Task: estimate the ML-r²SCAN result for a HfMo<sub>2</sub> contact to CdSe(000-1).
Answer: specific interface energy γ<sub>i</sub> 0.22 J/m²

Q: What does ML-r2SCAN+rVV10 give for C<sub>12</sub>H<sub>13</sub>NO<sub>4</sub>S in No. 81?
A: The hole effective mass m<sub>p</sub>* is 10.4 m_0.